MnNi4Ga2Al (Fmm2)
functional: ML-r²SCAN
unscreened plasma frequency: 5.10 eV

Ba2Sr2Te3Pd3(101) slab (No. 5)
functional: ML-r2SCAN+rVV10
ionization potential (IP): 3.45 eV